At the ML-r2SCAN+rVV10 level, CsFeS2 [C2/c] (at 300 K) shows a lattice thermal conductivity κ_pure of isotopically pure material of 2.05 W m-1 K-1.
According to ML-r2SCAN+rVV10, Na6Ag3As2P15 [I222, no. 23] has an average lattice thermal conductivity κ_L at 300 K without isotope scattering (Boltzmann transport equation, r2SCAN) of 0.53 W m-1 K-1.
At the ML-r2SCAN+rVV10 level, Sr7Mg5Cd12As16 [P-3m1, no. 164] shows an average lattice thermal conductivity κ_L at 300 K without isotope scattering (Boltzmann transport equation, r2SCAN) of 1.51 W m-1 K-1.
According to ML-r2SCAN+rVV10, Mg3SeS2 [C2/c, no. 15] (temperature: 300) has an average lattice thermal conductivity κ_L at 300 K without isotope scattering (Boltzmann transport equation, r2SCAN) of 5.3 W m-1 K-1.